Surrogate-model predictions

compound & system & theory & remark & result \\
\hline
wurtzite GaN & Cl_i defect directly beside a single Mo atom replacing Ga & ML-HSE06 & shallow levels aren't counted & +3/+2 ionization level above the VBM 0.65 eV \\
β-Si3N4 & complex of Al on the Si site and a Mn_i interstitial & surrogate HSE06 & shallow levels aren't counted & (+1/0) level measured from the valence band maximum 2.44 eV \\